Neural-network predictions for possibly hypothetical materials (not simulated directly).

Calculations on CoTiW2S6 (P3m1) with ML-r2SCAN+rVV10 yield a shear modulus μ of 51 GPa.

With ML-r2SCAN+rVV10, we obtain for tetragonal VCuAgCsTe₄ (#82) an effective mass of electrons of 2.09 m_0.

With ML-r2SCAN+rVV10, we obtain for amorphous Pd₀.₀₅Si₀.₈₁O₀.₀₇H₀.₀₇ (density 1.472 g/cm³) (remark: a learned potential made the glass) a formation energy per atom (E_form) of 0.07 eV per atom.

Calculations on hydrogen in an interstitial position in tetragonal TiLi₂K₂S₄ (#132) (at the allowed chemical potentials that minimize its formation energy) with ML-r2SCAN+rVV10 with HSE06 band edges (remark: further charges may be stable) yield a formation energy with the Fermi level at midgap of 1.62 eV.

With ML-DFT (r2SCAN), we obtain for crystalline Nb₃WC₄ on top of a-Al₂O₃ (remark: a learned potential made the glass; this method failed a lab check) a metal gate effective work function of 4.04 eV.

With ML-DFT (r2SCAN), we obtain for tetragonal Ta₂Ac₃O₂N₅ (001) (#139) (from the bulk band edges) an ionization potential (IP) of 2.76 eV.

With ML-DFT (r2SCAN), we obtain for KPd7Si3O12F3 (P31c) an effective mass of holes of 4.6 m_0.

With ML-r2SCAN+rVV10, we obtain for BaGe6 (P-3) a predicted band gap E_g of 0.00 eV.